Surrogate-model predictions

Task: estimate the ML-r2SCAN+rVV10 result for monoclinic ZrSe3(001) grown on tetragonal Si3Ge(112) [diamond structure (110)].
Answer: W_sep 0.73 J/m2

Task: estimate the ML-r2SCAN+rVV10 result for Pm-3m AuZn(110) on I4/mmm ZrH2(101).
Answer: W_sep 2.09 J/m2

Q: What does ML-r2SCAN+rVV10 give for Ni(111) on CdF2(111) (fluorite structure) (remark: this method failed a lab check: a work of adhesion's change between two substrates)?
A: The W_sep is 0.92 J/m2.

Task: estimate the ML-r2SCAN+rVV10 result for hexagonal Cr2AlC(10-10) grown on tetragonal Ba2Nb5O9(001).
Answer: W_sep 1.22 J/m2

Q: What does ML-r2SCAN+rVV10 give for Imm2 Cu2GeTe3(010) on Fm-3m HfC(100)?
A: The W_sep is 0.94 J/m2.

Task: estimate the ML-r2SCAN+rVV10 result for orthorhombic Ca3Ti2O7(100) grown on cubic RbF(100).
Answer: W_sep 0.99 J/m2

Q: What does ML-r2SCAN+rVV10 give for the Y2Si2O7(111) (thortveitite type)–NiAl(110) interface (remark: this method failed a lab check: a work of adhesion's change between two substrates)?
A: The W_sep is 0.93 J/m2.

Q: What does ML-r2SCAN+rVV10 give for I4/mcm Ta2B(001) on P4/nmm PrOBr(001) (remark: this method failed a lab check: work of separation)?
A: The W_sep is 0.81 J/m2.

Task: estimate the ML-r2SCAN+rVV10 result for cubic PtAs2(100) grown on cubic TiNiSn(110).
Answer: W_sep 2.6 J/m2

Q: What does ML-r2SCAN+rVV10 give for cubic PrHg(110) grown on rhombohedral KHoS2(0001) (remark: this method failed a lab check: work of separation)?
A: The W_sep is 0.24 J/m2.

Task: estimate the ML-r2SCAN+rVV10 result for tetragonal RuO2(100) grown on cubic Cr3Si(110).
Answer: W_sep 6.12 J/m2

Task: estimate the ML-r2SCAN+rVV10 result for tetragonal Nb5Si3(110) grown on tetragonal IrO2(100).
Answer: W_sep 5.05 J/m2

Q: What does ML-r2SCAN+rVV10 give for Pm-3m KTaO3(110) on P4mm BaTiO3(100)?
A: The W_sep is 1.44 J/m2.

Q: What does ML-r2SCAN+rVV10 give for cubic CoAl(110) grown on tetragonal BaSrTi2O6(100) [perovskite (110)] (remark: this method failed a lab check: work of separation)?
A: The W_sep is 1.36 J/m2.

Task: estimate the ML-r2SCAN+rVV10 result for Fm-3m ErSb(100) on F-43m ZnS(100) (remark: this method failed a lab check: work of separation).
Answer: W_sep 0.81 J/m2

Q: What does ML-r2SCAN+rVV10 give for Fd-3m ZrW2(100) on P4/nmm BiOCl(001) (remark: this method failed a lab check: work of separation)?
A: The W_sep is 1.17 J/m2.

Task: estimate the ML-r2SCAN+rVV10 result for orthorhombic Cu2GeTe3(010) grown on rhombohedral LiRhO2(10-14) (remark: this method failed a lab check: work of separation).
Answer: W_sep 0.73 J/m2

Task: estimate the ML-r2SCAN+rVV10 result for cubic MgS(100) grown on orthorhombic SrCaGe(100).
Answer: W_sep 0.5 J/m2

Task: estimate the ML-r2SCAN+rVV10 result for cubic Rh2P(110) grown on TaN(10-10) [P-6m2].
Answer: W_sep 2.11 J/m2

Q: What does ML-r2SCAN+rVV10 give for Pm-3m Ni3Ge(110) on P6222 NbGe2(10-10)?
A: The W_sep is 4.32 J/m2.

Q: What does ML-r2SCAN+rVV10 give for trigonal Cs2PtC2(11-20) grown on rhombohedral InBO3(10-11)?
A: The W_sep is 1.01 J/m2.

Q: What does ML-r2SCAN+rVV10 give for orthorhombic CoGe2(201) grown on cubic MgAu(110)?
A: The W_sep is 1.85 J/m2.

Task: estimate the ML-r2SCAN+rVV10 result for tetragonal Ti4O5(101) grown on cubic TiW(111) [bcc (111)].
Answer: W_sep 4.57 J/m2

Q: What does ML-r2SCAN+rVV10 give for cubic BaNbO3(100) grown on monoclinic TiO(20-1)?
A: The W_sep is 3.42 J/m2.

Q: What does ML-r2SCAN+rVV10 give for Pm-3m TbMg(100) on Cmcm Ta3N5(110) (remark: this method failed a lab check: work of separation)?
A: The W_sep is 3.12 J/m2.

Task: estimate the ML-r2SCAN+rVV10 result for Pm-3m CsHgF3(110) on I-42m Cu2CdSnTe4(101).
Answer: W_sep 0.9 J/m2

Q: What does ML-r2SCAN+rVV10 give for tetragonal Ta2B(001) grown on tetragonal NbIr(101)?
A: The W_sep is 5.03 J/m2.

Q: What does ML-r2SCAN+rVV10 give for the YB2(10−11) (aluminium diboride type)–Sc(0001) interface (remark: this method has passed no lab check, and failed one on pairs that react)?
A: The W_sep is 2.73 J/m2.

Task: estimate the ML-r2SCAN+rVV10 result for cubic NiAl(110) grown on tetragonal Pt2Si(100).
Answer: W_sep 3.65 J/m2

Q: What does ML-r2SCAN+rVV10 give for tetragonal ZrS(001) grown on tetragonal BaMoO4(101) (remark: this method failed a lab check: work of separation)?
A: The W_sep is 0.6 J/m2.

Q: What does ML-r2SCAN+rVV10 give for W(110) on BeAl2O4(101) (olivine structure) (remark: this method failed a lab check: a work of adhesion's change between two substrates)?
A: The W_sep is 2.09 J/m2.

Task: estimate the ML-r2SCAN+rVV10 result for rhombohedral Ni3Se2(10-11) grown on orthorhombic PdSi(011).
Answer: W_sep 1.45 J/m2